- LaHfTaO6 (P21/m), V_O: ML-r²SCAN with HSE06 band edges (remark: further charges may be stable) donor level (0/+1) above Ev 4.20 eV
- Ca3Al2N4 (C2/c), Ni_Al: ML-DD-RSH-CAM (remark: further charges may be stable) donor level (0/+1) above Ev 0.56 eV
- BiInSe3 (Cmc21), In_Se: ML-r²SCAN with HSE06 band edges (remark: further charges may be stable) donor level (0/+1) above Ev 1.28 eV
- NbO(AsO4) (P4/n), Pt_O: ML-hybrid DFT (HSE06) (remark: further charges may be stable) donor level (0/+1) above Ev 2.98 eV
- ZnAl3O5 (C2/m), Cl_O: ML-r²SCAN with HSE06 band edges (remark: further charges may be stable) donor level (0/+1) above Ev 2.35 eV
- CaIn2S4 (Fddd), Pd on Ca's site: ML-DD-RSH-CAM (remark: further charges may be stable) donor level (0/+1) above Ev 0.79 eV
- Gd2Mg2O5 (R-3m), Au on Gd's site: ML-r²SCAN with HSE06 band edges (remark: further charges may be stable) donor level (0/+1) above Ev 1.25 eV
- AgGaS2 (I-42d), Mn_Ga: ML-r²SCAN with HSE06 band edges (remark: further charges may be stable) donor level (0/+1) above Ev 0.38 eV
- Ba3WN4 (Pmn21), N_i: ML-hybrid DFT (HSE06) (remark: further charges may be stable) donor level (0/+1) above Ev 0.70 eV
- ZnSnO3 (R3c), Gd_Zn: ML-hybrid DFT (HSE06) (remark: further charges may be stable; 4f levels left out) donor level (0/+1) above Ev 3.15 eV
- Ca3Al3In3N8 (Cm), Mg_Al: ML-r²SCAN with HSE06 band edges (remark: further charges may be stable) donor level (0/+1) above Ev 0.17 eV
- In3AsSe3 (Cm), Br_Se: ML-DD-RSH-CAM (remark: further charges may be stable) donor level (0/+1) above Ev 1.15 eV
- InAs (P63mc), Te_As: ML-r²SCAN+rVV10 with HSE06 band edges (remark: further charges may be stable) donor level (0/+1) above Ev 0.47 eV
- SrNa2S4 (P21/m), V_S: ML-DD-RSH-CAM (remark: further charges may be stable) donor level (0/+1) above Ev 0.64 eV
- CsGaP2 (P-421m), Cs_P: ML-DFT (r2SCAN) (remark: further charges may be stable) donor level (0/+1) above Ev 0.76 eV
- FeSe2 (Pnnm), F_Se: ML-r²SCAN with HSE06 band edges (remark: further charges may be stable) donor level (0/+1) above Ev 0.38 eV